ML estimates for known or invented materials (not simulated directly):

| compound | space group | system | method | result |
|---|---|---|---|---|
| (111)-oriented Al5Ru6Ti surface | #65 | - | an ML model of the study of adsorption in HSE06 (starting from r2SCAN's structures) | HSE06 ΔE_ads(H) -0.96 eV |
| Na5Hf2F13 | P-1 | (011) surface | ML-r²SCAN | E_ads(O) from r2SCAN 2.98 eV |